Take the ML-estimated a-axis length of Cu0.02Ag2.98Sn2Ge3P6 (I-43m) to be 0.916 nm.

Take the ML-estimated a-axis length of NaPd2Ge (Fm-3m) to be 0.685 nm.

Take the ML-estimated a-axis length of AgGaB4S8 (F-43m) to be 0.875 nm.